Surrogate-model predictions for materials that may not exist

1. Cd0.375Mg0.625S0.0625Te0.9375/Mg0.875Cd0.125Te heterostructure (substrate: In0.5Al0.5Sb(110)): ML-HSE06 + SOC (remark: this method failed a lab check) electron barrier from Cd0.375Mg0.625S0.0625Te0.9375 into Cd0.125Mg0.875Te 0.4 eV
2. AlSb0.125P0.875/Ge0.25Si0.75 heterostructure (substrate: GaAs(110)): ML-HSE06 + SOC (remark: this method failed a lab check) electron barrier from AlP0.875Sb0.125 into Si0.75Ge0.25 -0.1 eV
3. GaSb/Al0.9375In0.0625As heterostructure (substrate: InSb(001)): ML-HSE06 + SOC (remark: this method failed a lab check) electron barrier from GaSb into In0.0625Al0.9375As 0.0 eV
4. InAs/AlSb0.75As0.25 heterostructure (substrate: InP(110)): ML-HSE06 + SOC (remark: this method failed a lab check) electron barrier from InAs into AlAs0.25Sb0.75 0.9 eV
5. MgS/CdSe0.875S0.125 heterostructure (substrate: In0.25Al0.75As(001)): ML-HSE06 + SOC (remark: this method failed a lab check) electron barrier from MgS into CdS0.125Se0.875 -1.5 eV
6. GaSb/MgSe0.25Te0.75 on CdTe(001): ML-HSE06 + SOC (remark: this method failed a lab check) electron barrier from GaSb into MgSe0.25Te0.75 1.0 eV
7. Ge0.25Si0.75/Ge0.8125Si0.1875 heterostructure (substrate: In0.125Al0.875As(001)): ML-HSE06 + SOC (remark: this method failed a lab check) electron barrier from Si0.75Ge0.25 into Si0.1875Ge0.8125 0.5 eV
8. ZnO/Ga0.9375Al0.0625N heterostructure (substrate: AlN(0001)): ML-HSE06 + SOC (remark: this method failed a lab check) electron barrier from ZnO into Al0.0625Ga0.9375N 0.5 eV